These notes report only estimates from a machine-learned model of what the named methods would give, not calculations or measurements. Some random noise has been added.

Modelling one Bi atom in place of a host As atom in the first coordination shell of C substituting for Al in zinc-blende AlAs with ML-HSE06, one finds that the pair binding energy (neutral charge states, negative if unbound) is 0.83 eV.
The entry for an extra Na atom between lattice sites next to substitutional As on the In site in In2O3 records the ML-HSE06 pair dissociation energy (energy needed to split the neutral pair into isolated neutral defects) as 0.5 eV.
The ML-HSE06 data give the pairing energy (isolated neutral defects minus neutral pair, positive if bound) for the nearest-neighbour configuration of an interstitial Ru atom and the Ge-on-Ga substitution in GaAs as 0.28 eV.
The ML-HSE06 result for the binding energy (separated minus paired, all defects neutral) of a single Ni atom replacing Si and Zr at a site normally held by Hf side by side in HfSiO4 is 0.49 eV.
Using ML-HSE06, we find that the pair stabilization energy (energy saved by combining two neutral defects into a neutral complex) for the Cl_i defect adjacent to the Ru interstitial in ZnO (P63mc) is 3.1 eV.
